Surrogate-model predictions

## InS(010) [Pnnm] covered by ZrPtGe(001) [Pnma]
surrogate r2SCAN+rVV10 results
remark: this method failed a lab check: work of separation
work of separation: 1.87 J/m²

## Fm-3m Pt(110) on F-43m CdTe(100)
surrogate r2SCAN+rVV10 results
remark: this method failed a lab check: work of separation
work of separation: 2.41 J/m²

## TiO2(101) [I41/amd] covered by BiSe2(100) [C2/m]
surrogate r2SCAN+rVV10 results
work of separation: 0.35 J/m²

## Tl2PtCl6(110) [Fm-3m] covered by In(110) [I4/mmm]
surrogate r2SCAN+rVV10 results
remark: this method failed a lab check: work of separation
work of separation: 0.47 J/m²

## Cu2ZnSnS4(100) [I-4] covered by ZrO2(001) [P42/nmc]
surrogate r2SCAN+rVV10 results
work of separation: 0.53 J/m²

## Pm-3m VTc(111) on P63/mmc SrAgP(10-12)
surrogate r2SCAN+rVV10 results
remark: this method failed a lab check: work of separation
work of separation: 2.41 J/m²

## CaGa4O7(100) [C2/c] covered by Ir3Si(101) [I4/mcm]
surrogate r2SCAN+rVV10 results
remark: this method failed a lab check: work of separation
work of separation: 2.15 J/m²

## PrHg(111) [Pm-3m] covered by TmTl(111) [Pm-3m]
surrogate r2SCAN+rVV10 results
work of separation: 2.42 J/m²

## InVO4(001) [Cmcm] covered by VTc(110) [Pm-3m]
surrogate r2SCAN+rVV10 results
remark: this method failed a lab check: work of separation
work of separation: 2.74 J/m²

## Fm-3m Al(110) on R-3m KBiS2(11-20)
surrogate r2SCAN+rVV10 results
remark: this method failed a lab check: work of separation
work of separation: 0.79 J/m²

## YSi2(10-10) [P6/mmm] covered by ScGe2(021) [Cmcm]
surrogate r2SCAN+rVV10 results
work of separation: 1.9 J/m²

## BiFeO3(11-20) [R3c] covered by MgAg(110) [Pm-3m]
surrogate r2SCAN+rVV10 results
remark: this method failed a lab check: work of separation
work of separation: 2.14 J/m²

## BaSnO3(110) [Pm-3m] covered by HoRh(110) [Pm-3m]
surrogate r2SCAN+rVV10 results
remark: this method failed a lab check: work of separation
work of separation: 2.82 J/m²

## Fm-3m InTe(110) on P-6m2 WN(10-10)
surrogate r2SCAN+rVV10 results
work of separation: 0.63 J/m²

## interface between Al(111) and PtCoO2(11−20) (delafossite type)
surrogate r2SCAN+rVV10 results
remark: this method has passed no lab check, and failed one on pairs that react
work of separation: 3.31 J/m²

## Ti2GaC(0001) [P63/mmc] covered by W(110) [Im-3m]
surrogate r2SCAN+rVV10 results
work of separation: 5.17 J/m²

## Cu2O(110) [Pn-3m] covered by Pb(110) [Fm-3m]
surrogate r2SCAN+rVV10 results
remark: this method failed a lab check: work of separation
work of separation: 1.49 J/m²

## P63/mmc Tl(0001) on I4/mmm Ca4As2O(001)
surrogate r2SCAN+rVV10 results
remark: this method failed a lab check: work of separation
work of separation: 0.7 J/m²

## ZnCN2(110) [I-42d] covered by Ta4AlC3(0001) [P63/mmc]
surrogate r2SCAN+rVV10 results
remark: this method failed a lab check: work of separation
work of separation: 1.54 J/m²

## Bi2MoO6(110) [Pca21] covered by ZrIr3(100) [Pm-3m]
surrogate r2SCAN+rVV10 results
remark: this method failed a lab check: work of separation
work of separation: 2.15 J/m²

## CaCN2(01-12) [R-3m] covered by Ni(111) [Fm-3m]
surrogate r2SCAN+rVV10 results
remark: this method failed a lab check: work of separation
work of separation: 0.95 J/m²

## P4/mmm NbRu(110) on I4/mcm Hf2Si(101)
surrogate r2SCAN+rVV10 results
work of separation: 4.66 J/m²

## interface between NiAl(110) and Sn-terminated Zr2SnC(0001) (211 MAX type)
surrogate r2SCAN+rVV10 results
remark: this method has passed no lab check, and failed one on pairs that react
work of separation: 2.35 J/m²

## P-3m1 SiTe2(0001) on P43212 ZnP2(001)
surrogate r2SCAN+rVV10 results
remark: this method failed a lab check: work of separation
work of separation: 0.45 J/m²